Estimated by a model fitted to DFT

- Pm-3m YPt3(110) on Fd-3m MgAl2O4(110): estimated r2SCAN+rVV10 (remark: this method failed a lab check: work of separation) work of separation 1.8 J/m²
- film of hexagonal Ti$_{2}$AlC(0001) on hexagonal SrAg$_{5}$(10$\bar{1}$0): estimated r2SCAN+rVV10 work of separation 2.82 J/m²
- film of orthorhombic palladium tetrafluoride (010) on hexagonal beryllium oxide (0001)B: estimated r2SCAN+rVV10 work of separation 1.69 J/m²
- film of orthorhombic copper germanium telluride (121) on tetragonal magnesium fluoride (101): estimated r2SCAN+rVV10 (remark: this method failed a lab check: work of separation) work of separation 0.33 J/m²
- film of tetragonal dihafnium silicide (101) on tetragonal niobium phosphide (001): estimated r2SCAN+rVV10 work of separation 4.28 J/m²
- film of hexagonal technetium(0001) on titanium dioxide (101) (P4$_{2}$/mnm): estimated r2SCAN+rVV10 (remark: this method failed a lab check: work of separation) work of separation 2.21 J/m²
- film of mullite-type Bi$_{2}$Al$_{4}$O$_{9}$(001) on cubic aluminum arsenide (110): estimated r2SCAN+rVV10 work of separation 0.47 J/m²
- film of CsCl-type NdZn(100) on hexagonal hafnium diboride (11$\bar{2}$0): estimated r2SCAN+rVV10 work of separation 3.67 J/m²
- film of tetragonal molybdenum disilicide (110) on cubic zinc sulfide (100): estimated r2SCAN+rVV10 (remark: this method failed a lab check: work of separation) work of separation 1.23 J/m²
- film of hexagonal Mo$_{2}$GaC(0001) on hexagonal Zr$_{5}$Al$_{3}$C(0001): estimated r2SCAN+rVV10 work of separation 4.58 J/m²
- film of rhombohedral scandium chloride (0001) on trigonal zirconium disulfide (0001): estimated r2SCAN+rVV10 work of separation 0.24 J/m²
- I4/mmm Pt2Si(100) on Pm-3m YMg(100): estimated r2SCAN+rVV10 work of separation 3.78 J/m²